ML estimates for possibly hypothetical materials:

Within ML-r²SCAN, from the Fermi surface, RuHf3C4 in Pm-3m is found to have a ⟨ħω_p⟩ of 4.2 eV.

CuBOBr in R3c was studied in ML-HSE06 hybrid DFT, where its predicted bandgap equals 2.6 eV.

Bi₈Sb₄PN₃ in Pm was studied in ML-HSE06 hybrid DFT, where its predicted bandgap equals 0.0 eV.

Within ML-HSE06 hybrid DFT, H incorporated on the O sublattice in β-zinc oxalate (remark: further charges may be stable) is found to have a donor level (+/0) above E_v of 3.1 eV.